Source of all values: a machine-learned model estimating the named method's output, not calculations or measurements. Some random noise has been added.

Result for a pair of adjacent defects in SiGe, ordered as zinc blende (the real alloy is random) comprising N at a site normally held by Ge and a vacancy on the Si sublattice, ML-HSE06 level, pair binding strength (energy by which the neutral pair lies below its separate neutral constituents): 2.2 eV.
The entry for one Se atom in place of a host Ge atom paired with Te on a host lattice site at nearest-neighbour distance in germanium records the ML-HSE06 defect binding energy (pair and separate parts all uncharged, positive means bound) as 1.3 eV.
With ML-HSE06, the pairwise binding energy for interstitial Pt paired with one Ti atom in place of a host Ge atom at nearest-neighbour distance in germanium (remark: all defects neutral) is 1.8 eV.
The binding energy of the added interstitial for an extra H atom between lattice sites bound to the BiV cluster in germanium (remark: all defects neutral), according to ML-HSE06, is 2.0 eV.
For the full dissociation energy (cost of separating the cluster into a vacancy and individual dopants, all neutral) of a monovacancy with two S substituted in its first shell in silicon, ML-HSE06 yields 5.94 eV.
Here the interstitial trapping energy for a vacancy with two Ga on neighbouring lattice sites in Ge (Fd-3m) after capturing Ag at an interstitial site (remark: all defects neutral) is given by ML-HSE06 as about 3.5 eV.
The predicted pairwise binding energy for a pair of adjacent defects in Ge comprising Au at a site normally held by Ge and one vanadium atom in an interstitial position (remark: all defects neutral), using ML-HSE06, is 1.8 eV.
For Cu substituting for Si as a nearest neighbour of an extra Ta atom between lattice sites in silicon, the defect binding energy (pair and separate parts all uncharged, positive means bound) at the ML-HSE06 level of theory is 2.6 eV.
This section concerns a pair of adjacent defects in SiGe comprising the Al interstitial and the Al interstitial, whose pair stabilization energy (energy saved by combining two neutral defects into a neutral complex) in ML-HSE06 is 1.10 eV.
The ML-HSE06 number for the interstitial detachment energy (cost of moving the added interstitial far from the cluster, all species neutral) of the dopant-decorated vacancy Be2V in silicon after capturing a single Nb interstitial is 2.5 eV.
According to ML-HSE06, the total cluster binding energy for the PC3V cluster in silicon (remark: all defects neutral) equals 3.60 eV.
For the first-neighbour pair formed by substitutional Mn on the Ge site and Ca on a host lattice site in germanium, we find the ML-HSE06 pair binding strength (energy by which the neutral pair lies below its separate neutral constituents) to be 1.19 eV.
